Predictions of a model fitted to DFT for materials that may not exist (not first-principles results):

Crystal  Symmetry  Functional  Mean interband ε2 from 800 to 2500 nm
Y2PtZn2  C2/c  ML-r²SCAN  44
PdRuInGe  F-43m  ML-r²SCAN  23
Ba$_2$MgAg$_6$Y  R-3m  ML-r²SCAN  38
Mn$_2$Zn$_4$Cr$_3$Co$_8$  P2$_1$/c  ML-r²SCAN  42
Cu$_5$AuZn$_7$  Imm2  ML-r²SCAN  62
HoRhSi$_3$  I4mm  ML-r²SCAN  31
NbVZn$_6$InSb$_2$Pd$_7$  I4/mmm  ML-r²SCAN  43
Mg$_5$Cd$_2$In$_{29}$Sn$_3$Ge$_6$  R3m  ML-r²SCAN  89
Ag$_7$S$_2$F$_2$  C2/m  ML-r²SCAN  3
Hf2Au2Sn  Cmmm  ML-r²SCAN  30
La4Ru3  I-43d  ML-r²SCAN  44
GdMgTl  P-3m1  ML-r²SCAN  29
MgZr$_4$N$_2$Sn  C2/m  ML-r²SCAN  34
Mg$_3$Zn$_2$PdSn$_3$  R3m  ML-r²SCAN  28
Pd$_7$Cu$_2$Ag$_3$  Fmmm  ML-r²SCAN  33
Pd$_2$C$_3$  Cmmm  ML-r²SCAN  14
Zr2AlAg  P4/mmm  ML-r²SCAN  37
Zr$_6$Ni$_{16}$Al$_7$  Fm-3m  ML-r²SCAN  49
RhCu  I4$_1$/amd  ML-r²SCAN  74
ScMgPdW  F-43m  ML-r²SCAN  43
Be$_3$Ga$_6$Fe$_2$SiPt$_7$  Pm  ML-r²SCAN  37
BaCaSn$_3$  P4$_2$/mmc  ML-r²SCAN  23
GaSn$_2$Bi  Pmma  ML-r2SCAN+rVV10  64
Ta2SbSe  P4mm  ML-r2SCAN+rVV10  21
SrMgGeIn$_2$  I4mm  ML-r²SCAN  21
La$_2$Pd$_3$InGa$_4$  P-4m2  ML-r²SCAN  35
HfTiAlSb$_3$  Cmmm  ML-r2SCAN+rVV10  23
Sc$_4$Ta$_7$Mn$_{14}$AgW$_7$  C2/m  ML-r²SCAN  47
Y4Si8NiIr6Ru  P-4m2  ML-r²SCAN  35
Ca2In3Sn2  C2/m  ML-r²SCAN  47
YZnCu$_2$W$_2$  P-3m1  ML-r²SCAN  34
HfCu$_8$Pd$_2$Pt$_{12}$  Immm  ML-r²SCAN  59